Properties predicted by machine learning for real and hypothetical materials (not first-principles results):

Calculations on As$_{Se}$ in AgLaSe$_{2}$ [No. 164] (in the growth that favours it most) with ML-r2SCAN with HSE06 band edges (remark: further charges may be stable) yield an energy of formation for net charge +2 with the electron chemical potential at the VBM of 1.90 eV. With ML-r2SCAN with HSE06 band edges, we obtain for Ni$_{Sn}$ in Ti$_{3}$Sn$_{7}$O$_{20}$ [No. 65] (in the growth that favours it most) (remark: further charges may be stable) an energy of formation for net charge +2 with the electron chemical potential at the VBM of 1.09 eV. With ML-r2SCAN with HSE06 band edges, we obtain for Vac$_{Zr}$ in RbZrS$_{2}$F [No. 11] (in the growth that favours it most) (remark: further charges may be stable) an energy of formation for net charge +2 with the electron chemical potential at the VBM of 1.34 eV. With ML-r2SCAN+rVV10 with HSE06 band edges, we obtain for N$_{Se}$ in KTbSe$_{2}$ [No. 166] (in the growth that favours it most) (remark: further charges may be stable) an energy of formation for net charge +2 with the electron chemical potential at the VBM of 1.67 eV. With ML-r2SCAN with HSE06 band edges, we obtain for a substitutional vanadium impurity at the Zn site in Sr$_{2}$ZnO$_{3}$ [No. 62] (in the growth that favours it most) (remark: further charges may be stable) an energy of formation for net charge +2 with the electron chemical potential at the VBM of -3.48 eV. Calculations on Te on Hg's site in HgZnTe2 [R3m] (in the growth that favours it most) with ML-r2SCAN+rVV10 with HSE06 band edges (remark: further charges may be stable) yield an energy of formation for net charge +2 with the electron chemical potential at the VBM of 1.26 eV. Calculations on I$_{i}$ in ScIO$_{4}$ [No. 30] (in the growth that favours it most) with ML-r2SCAN with HSE06 band edges (remark: further charges may be stable) yield an energy of formation for net charge +2 with the electron chemical potential at the VBM of -0.27 eV. With ML-r2SCAN with HSE06 band edges, we obtain for Nb$_{Mo}$ in Y$_{2}$Mo$_{4}$O$_{15}$ [No. 14] (in the growth that favours it most) (remark: further charges may be stable) an energy of formation for net charge +2 with the electron chemical potential at the VBM of 0.69 eV.